## Al3InN4 in P63mc, (11-20) surface
ML-DFT-r2SCAN results
VBM depth below vacuum: 5.59 eV

## copper gold gallium selenide (CuAuGa2Se4) in P-6m2
ML-DFT-r2SCAN results
plasma frequency ωp: 0.71 eV